Machine-learning estimates, not calculations

Formula; Method; Remark; Work of separation [J/m²]
Pd7Se4(110) on protactinium(110); ML-estimated r2SCAN+rVV10; -; 3.88
P42/mnm MgF2(100) on P63/mmc BaAgP(10-10); ML-estimated r2SCAN+rVV10; -; 0.31
TiRu(111) on Ta2Ni(110); ML-estimated r2SCAN+rVV10; -; 5.08
Pm-3m PrMg(111) on R-3c AlF3(0001); ML-estimated r2SCAN+rVV10; this method failed a lab check: work of separation; 1.65
hafnium(0001)/zinc tungstate (010) stack; ML-estimated r2SCAN+rVV10; this method failed a lab check: a work of adhesion's change between two substrates; 2.77
indium niobate (110) on cubic carbon(100); ML-estimated r2SCAN+rVV10; -; 1.44
molybdenum monoboride (001) on tantalum diboride (10-12); ML-estimated r2SCAN+rVV10; -; 4.55
LaCu2(10-11) on iron diarsenide (001); ML-estimated r2SCAN+rVV10; this method failed a lab check: work of separation; 2.67
tungsten diboride (0001) on zinc selenide (111)B; ML-estimated r2SCAN+rVV10; this method failed a lab check: work of separation; 2.94
ScNi2(111) on cubic cadmium selenide (110); ML-estimated r2SCAN+rVV10; this method failed a lab check: work of separation; 2.09
erbium(0001) on Li2CeP2(0001); ML-estimated r2SCAN+rVV10; this method failed a lab check: work of separation; 1.64
lanthanum niobate (110) on germanium(111); ML-estimated r2SCAN+rVV10; -; 0.83